{"compound": "a-(Ga₀.₅₂La₀.₄₈)₂O₃", "method": "ML-r2SCAN+rVV10", "remark": "a learned potential made the glass", "E_form [eV per atom]": -2.89}
{"compound": "CuLu₂LiSe₄", "space_group": "No. 14", "method": "ML-r2SCANh", "static dielectric constant": 13.9}